CuY2RbTeO3 in Cmcm, #63; ML-HSE06; predicted band gap E_g 2.42 eV
MgSiAs2 in I-42d, #122, phosphorus replacing silicon (PSi); ML-DD-RSH-CAM (remark: further charges may be stable); acceptor level (0/-1) above E_v 1.83 eV
Li6NCl3 in Ibca, #73, interstitial chlorine (Cl_i); ML-r²SCAN with HSE06 band edges (remark: further charges may be stable); donor level (+1/0) above E_v 0.96 eV
BaFe2V2O8 in P1, #1; ML-r²SCAN+U (remark: without LO-TO splitting); top zone-centre optical mode 872 cm^-1
monolayer Bi2Te3 on Zn(0001); ML-r²SCAN+rVV10 with HSE06 band edges (remark: this method failed a lab check); n-type Schottky barrier -0.67 eV
glassy Al0.48La0.26Si0.14Ta0.12O1.69; ML-HSE06 (remark: a learned potential made the glass); predicted E_gap (incl. tail states) 5.41 eV
KYBaTe2Se in Cmcm, #63; ML-HSE06; predicted band gap E_g 1.86 eV
HgZnSn2P4 in I-4; ML-r2SCAN; bulk modulus K 70 GPa
monolayer BiOBr on Sn(101); ML-r²SCAN+rVV10; rigid work of separation 0.26 J m-2
MgCu2V4O12 in C2; ML-HSE06; predicted band gap E_g 1.92 eV
Ag2Cs3F7 in I4/mmm, #139; ML-r2SCAN; shear modulus of elasticity 16.4 GPa
MnCaSe2 in P-4m2, #115, (001) surface; ML-r2SCAN; ionisation energy 5.61 eV